Estimates, from a fitted model

Columns: ML-estimated linear thermal expansion coefficient [10⁻⁶/K]; ML-estimated Debye temperature Θ_D [K]
Ti7Ge (space group Pm-3) 10.0, 405
Ba4BiB7O16 15.5, 328
C6 Hf7 Ta1 6.2, 462
Ho1 O4 Sb1 7.0, 425
Al2.01SiH0.2O4.43F1.8 7.5, 833
FeGa2 17.6, 401
Zn0.3V0.7 9.9, 413
C2 Sc3 8.7, 553
SrV2NiO7 9.7, 398
Zr0.73Sc0.27Al3 13.5, 545
Sr8Ga3.58Si42.42 10.2, 434
B2 Nb5 Sn1 7.8, 461
Hg2 O7 Ta2 7.8, 317
Lu1 Na1 O8 W2 10.1, 315
F6 Ge1 Sr1 21.9, 292
CoC2 7.3, 743
Ge1.3Sn0.7N0.721In0.159 (space group P-31m) 11.1, 271
Be2 Br1 I4 K1 33.1, 127
Ba2 Cl13 H4 P1 29.3, 175
Sn2 Tc1 12.7, 289
Cd3 Na2 Sm2 Te7 17.4, 162
Na0.85Rb0.15ReO4 36.8, 229
P1 Rh1 Se1 7.4, 432
Li6ZnSn2 (space group C2/m) 28.8, 331
Nb1 Rb1 S3 25.2, 217
KSc(WO4)2 10.0, 290
Fe2Mo3O12 7.8, 339
Mo0.96W0.04N0.86 7.7, 611
Co1 Li4 O3 17.8, 629
LaCr0.63Mg0.37O3 9.8, 476
Ca1 Cd1 Si1 15.8, 344
Br4 Zr1 29.2, 127